Surrogate-model predictions

Compound & Functional & Interfacial work of separation [J/m²] \\
\hline
Cmcm FeAl6(001) on I4/mcm Fe2B(101) & estimated r2SCAN+rVV10 & 3.7 \\
orthorhombic WTe$_2$(001)/trigonal Ag$_2$F(01-11) interface & estimated r2SCAN+rVV10 & 0.7 \\